Neural-network predictions for possibly hypothetical materials (not calculations):

Q: What does an ML model of a dielectric-dependent hybrid + SOC give for a BaTiO₃/Ba₀.₅Pb₀.₅TiO₃ heterostructure, strained to SrTiO₃ (001) (remark: this method failed a lab check)?
A: The hole barrier from the first layer into the second is -0.7 eV.

Task: estimate the ML-r2SCAN result for Hf3Ga on amorphous HfO2 (remark: a learned potential made the glass; this method failed a lab check).
Answer: effective work function 3.5 eV

Q: What does ML-r2SCAN with hybrid band edges give for amorphous Tm0.7Si0.3O1.2N0.3 on GaN (remark: a learned potential made the glass; this method failed a lab check; 4f levels left out)?
A: The electron barrier is 1.9 eV.

Q: What does ML-r2SCAN give for the interface between Mn and HfO₂, interfacial oxygen 7 nm⁻² (remark: a learned potential made the glass)?
A: The unrelaxed work of separation is 2.8 J/m².

Q: What does ML-r2SCAN+rVV10 give for melt-quenched amorphous (Ga₂O₃)₀.₂₈₄(TiO₂)₀.₅₀₇(La₂O₃)₀.₂₀₉ (remark: a learned potential made the glass)?
A: The Young's modulus is 97 GPa.

Q: What does ML-HSE06 give for Al on Sn's site in ZnCdInAgSnTe6 (space group I-4) (remark: further charges may be stable)?
A: The transition level above valence band (+1/0) is 0.0 eV.

Task: estimate the ML-r2SCAN result for Y2AuZn4Si3 (space group P-4m2).
Answer: formation energy -0.5 eV/atom

Q: What does ML-r2SCAN give for CsGeO₄ (space group C2/c, No. 15)?
A: The mean electron effective mass is 13 m_e.